According to ML-r²SCAN, orthorhombic HoYS3 (space group Pnma) has a polaronic binding energy of a hole of 57 meV.
At the ML-r²SCAN+rVV10 level, rhombohedral NbSeF2 (space group R32) shows an E_coh with spin-orbit coupling of 5.08 eV/atom.
According to ML-r²SCAN, tetragonal V2ZnF8 (space group I4/mmm) (T = 300 K) has a frequency at 90% cumulative lattice thermal conductivity of 270 cm^-1.
At the ML-r²SCAN shifted to the HSE06 gap level, rhombohedral Na2LiAlH6 (space group R-3m) shows a c-axis refractive index at 589 nm of 1.82.